Predictions of a model fitted to DFT (not first-principles results).

[ML-r²SCAN] BaCo5V2O12 (space group Pn-3), neutral O vacancy, O-rich: formation energy = 3.75 eV
[ML-r²SCAN] Sc5Se8 (space group No. 12), neutral Sc vacancy defect (VSc), Sc-rich: formation energy = 6.97 eV
[ML-r²SCAN] half-Heusler GdNiSb, neutral Ni vacancy defect (VNi), Ni-rich: formation energy = 0.43 eV
[ML-r²SCAN] lacunar spinel GaNb4S8, neutral Ga vacancy defect (VGa), Ga-rich: formation energy = 2.17 eV